Note: every value here is a machine-learned estimate of the named method's result; none was calculated or measured. Some random noise has been added.

For interstitial Hf next to interstitial Ni in rutile GeO2 (P42/mnm), the complex binding energy for neutral pair from neutral constituents (> 0 is attractive) expected from ML-HSE06 is -0.2 eV.
The ML-HSE06 value of the binding energy E_b (isolated defects minus complex) for neutral defects for Br on Te's site next to Re on Cd's site in zinc-blende CdTe (F-43m) is about 0.1 eV.
What does ML-HSE06 give for the association energy for neutral pair from neutral constituents (energy released on pairing) of P on O's site next to interstitial Ru in hexagonal La2O3 (P-3m1)? 3.4 eV.
In this work, the incremental interstitial binding energy for the complex formed when Au at an interstitial site joins a vacancy whose nearest neighbours include four S in elemental silicon-I (remark: all defects neutral) at the ML-HSE06 level is about 1.7 eV.
Next is one S atom in place of a host Si atom at an interface site in the Sr (fcc)/Si(100) stack (remark: an idealized interface), where ML-r²SCAN puts the interface segregation energy (referenced to the dopant inside the semiconductor, negative if the best interface site attracts it) at -2.8 eV.
Property: relaxed work of separation; system: the Ag(111)/Mo-terminated A15-type Mo3Si(001) interface after the addition of 13.3 atoms of O per square nanometre (remark: not checked against measurements); ML-r²SCAN value: 0.4 J m-2.
Note that the ML-r²SCAN relaxed separation work (lower of the values for leaving the impurity on the film or on the substrate) for the K(110)/calcium hexaboride-type LaB6(111) boundary decorated with an amount of Al equivalent to 2.25 ML (remark: not checked against measurements) is about 0.85 J m-2.
